Output of a DFT surrogate for materials that may not exist (not first-principles results)

[ML-r2SCAN] Ca₂Sn₇S₁₆ (R-3), neutral vacant Ca site, Ca-rich regime: E_f = 6.78 eV
[ML-r²SCAN+rVV10] BaGeS₃ (C2/m) (remark: without LO-TO splitting): ω_max(Γ) = 449 cm^-1